Surrogate-model predictions:

crystal & functional & remark & formation energy [eV atom⁻¹] \\
\hline
melt-quenched amorphous SiLaBOxNy (Si:La:B = 75:19:6, O:N = 61:39) & ML-r2SCAN+rVV10 & a learned potential made the glass & -2.31 \\
amorphous Sn47Zr37As16 oxide & ML-r2SCAN+rVV10 & a learned potential made the glass & -2.41 \\
a-B₆Fe₇₄Ni₁₃Zr₇ & ML-r2SCAN & a learned potential made the glass & 0.06 \\
a-Ni₀.₆Zr₀.₄ & ML-r2SCAN & a learned potential made the glass & -0.33 \\
amorphous La56Hf21Ti13Zr10 oxide & ML-r2SCAN+rVV10 & a learned potential made the glass & -3.72 \\
melt-quenched amorphous Si₀.₃₈P₀.₃₂Y₀.₂₁Ba₀.₀₉O₁.₉₆₅ & ML-r2SCAN+rVV10 & a learned potential made the glass & -3.05 \\
melt-quenched amorphous As₉Se₄₇Si₄₄ & ML-r2SCAN+rVV10 & a learned potential made the glass & -0.23 \\
amorphous Zn63Ge37 oxide & ML-r2SCAN+rVV10 & a learned potential made the glass & -1.66 \\
amorphous Zr56Ga44 oxide & ML-r2SCAN+rVV10 & a learned potential made the glass & -3.00 \\
amorphous Ca77Zr14B4Mg5 & ML-r2SCAN & a learned potential made the glass & 0.11 \\
a-B₂₆Ti₇₄ & ML-r2SCAN & a learned potential made the glass & -0.21 \\
melt-quenched amorphous Si–C–H (87 at.% Si, 6 at.% C and 7 at.% H, 1.718 g/cc) & ML-r2SCAN+rVV10 & a learned potential made the glass & 0.40 \\
amorphous Si47B30Ca23 oxide & ML-r2SCAN+rVV10 & a learned potential made the glass & -2.95 \\
melt-quenched amorphous B₅₀H₂₆Zr₂₄ (2.069 g/cc) & ML-r2SCAN+rVV10 & a learned potential made the glass & -0.35 \\
melt-quenched amorphous Sn₀.₄₉Ga₀.₂₉Zn₀.₂₂O₁.₆₃₅ & ML-r2SCAN+rVV10 & a learned potential made the glass & -1.79 \\
amorphous Si87Co7Al6 oxynitride with 46% N & ML-r2SCAN+rVV10 & a learned potential made the glass & -1.96 \\